Machine-learning estimates, not calculations

| Compound | Theory | Remark | Work of separation [J/m²] |
|---|---|---|---|
| P21/c Pd7Se2(001) on Fm-3m CoSi2(110) | ML-predicted r2SCAN+rVV10 | - | 3.02 |
| hexagonal Sr(10-10) on top of fcc Pb(100) | ML-predicted r2SCAN+rVV10 | - | 1.22 |
| ZrSi2-type HfGe2(010) on top of trigonal TiTe2(0001) | ML-predicted r2SCAN+rVV10 | - | 1.13 |
| cubic ScAl3(111) on top of cubic BaMoO3(100) | ML-predicted r2SCAN+rVV10 | - | 2.23 |
| Cmcm InBr(010) on I213 Hg3S2Cl2(100) | ML-predicted r2SCAN+rVV10 | - | 0.6 |
| Heusler Co2MnSn(110) on top of tetragonal CuGaS2(110) | ML-predicted r2SCAN+rVV10 | this method failed a lab check: work of separation | 1.61 |
| orthorhombic BaCeO3(001) on top of cubic Mg2Ge(110) | ML-predicted r2SCAN+rVV10 | - | 1.71 |
| tetragonal TiAl3(001) on top of rhombohedral Zr3O(10-11) | ML-predicted r2SCAN+rVV10 | - | 3.28 |
| tetragonal YB4(110) on top of fluorite CaF2(111) | ML-predicted r2SCAN+rVV10 | this method failed a lab check: work of separation | 1.06 |
| cubic MgAl2O4(110) on top of rock-salt KH(110) | ML-predicted r2SCAN+rVV10 | - | 1.01 |
| Fm-3m ScS(100) on P21/c Pd7Se2(001) | ML-predicted r2SCAN+rVV10 | - | 2.09 |
| bcc K(110) on top of cubic Li2Se(111) | ML-predicted r2SCAN+rVV10 | this method failed a lab check: work of separation | 0.29 |